Compound  Space group  Theory  Predicted band gap [eV]
Ce3 Co9 Ga15 Rh2  C2, #5  ML-r2SCAN meta-GGA  0.00